Estimates from a network trained on simulations (not calculations):

[ML-DD-RSH-CAM] Li2CaC3 in I4/mmm, interstitial C (remark: further charges may be stable): transition level ε(+/0) measured from the VBM = 1.22 eV
[ML-r2SCAN with HSE06 band edges] Nd2W2O9 in #2, W_i center (remark: further charges may be stable; 4f levels left out): transition level ε(+/0) measured from the VBM = 3.85 eV
[ML-DD-RSH-CAM] Ca2ZrO4 in Pbam, La on Ca's site (remark: further charges may be stable): transition level ε(+/0) measured from the VBM = 6.18 eV
[ML-DD-RSH-CAM] Mg2FeSbN4 in #31, v_Sb center (remark: further charges may be stable): transition level ε(+/0) measured from the VBM = 2.32 eV
[ML-r2SCAN with HSE06 band edges] CuGa2AsS2 in #119, Mg_Cu center (remark: further charges may be stable): transition level ε(+/0) measured from the VBM = 1.12 eV
[ML-HSE06] LaV3O9 in P21/m, interstitial V (remark: further charges may be stable): transition level ε(+/0) measured from the VBM = 2.99 eV
[ML-r2SCAN with HSE06 band edges] B2SiO5 in #63, O_i center (remark: further charges may be stable): transition level ε(+/0) measured from the VBM = 1.14 eV
[ML-r2SCAN with HSE06 band edges] HfSnSi2O7 in C2, F on O's site (remark: further charges may be stable): transition level ε(+/0) measured from the VBM = 2.89 eV
[ML-r2SCAN with HSE06 band edges] yttrium orthoniobate in #30, Nb_i center (remark: further charges may be stable): transition level ε(+/0) measured from the VBM = 3.98 eV
[ML-r2SCAN with HSE06 band edges] palladium diphosphide in #14, v_P center (remark: further charges may be stable): transition level ε(+/0) measured from the VBM = 0.42 eV
[ML-DD-RSH-CAM] BaSr3Mg2Si4O14 in #113, N_O center (remark: further charges may be stable): transition level ε(+/0) measured from the VBM = 2.34 eV
[ML-HSE06] magnesium diselenite in #60, F_O center (remark: further charges may be stable): transition level ε(+/0) measured from the VBM = 2.25 eV
[ML-HSE06] C18H19N in C2, Pt on C's site (remark: further charges may be stable): transition level ε(+/0) measured from the VBM = 0.73 eV
[ML-HSE06] strontium nitride fluoride in #227, S_N center (remark: further charges may be stable): transition level ε(+/0) measured from the VBM = 2.37 eV
[ML-r2SCAN with HSE06 band edges] C12H10CdCl2N2O6 in #14, v_O center (remark: further charges may be stable): transition level ε(+/0) measured from the VBM = 0.77 eV
[ML-HSE06] C9H18N2O3S in P-1, interstitial O (remark: further charges may be stable): transition level ε(+/0) measured from the VBM = 0.69 eV
[ML-r2SCAN with HSE06 band edges] LiBa2ReN4 in #115, Fe_Li center (remark: further charges may be stable): transition level ε(+/0) measured from the VBM = 2.39 eV
[ML-r2SCAN with HSE06 band edges] YTa(AsO4)2(SO4) in #9, Zr_Y center (remark: further charges may be stable): transition level ε(+/0) measured from the VBM = 4.17 eV
[ML-HSE06] Y6MoO12 in #148, Li_i center (remark: further charges may be stable): transition level ε(+/0) measured from the VBM = 2.88 eV
[ML-HSE06] AgCuAsO4 in #7, Cu_i center (remark: further charges may be stable): transition level ε(+/0) measured from the VBM = 2.25 eV
[ML-HSE06] Fr2LiAl3F12 in #166, F_i center (remark: further charges may be stable): transition level ε(+/0) measured from the VBM = 1.39 eV
[ML-HSE06] MgB7 in Imma, Si on B's site (remark: further charges may be stable): transition level ε(+/0) measured from the VBM = 2.13 eV
[ML-HSE06] CsDyY2Bi6Te14 in #14, Cr_Dy center (remark: further charges may be stable; 4f levels left out): transition level ε(+/0) measured from the VBM = 0.01 eV
[ML-r2SCAN+rVV10 with HSE06 band edges] KRb2LiHf2S6 in #63, H_i center (remark: further charges may be stable): transition level ε(+/0) measured from the VBM = 2.05 eV